Compound; Functional; Remark; Interfacial work of separation [J/m^2]
rhombohedral NaInSe2(10-14)/cubic Ca3SnO(100); ML-r2SCAN+rVV10; this method failed a lab check; 0.9